Rough figures, taken from calculations and perturbed at random

compound; space group; system; functional; remark; binding energy of the neutral pair [eV]
4H-SiC; P63mc; complex of substitutional C on the Si sublattice and S on the C site; approximate HSE06; C_Si–S_C can rearrange into a lower defect; 2.5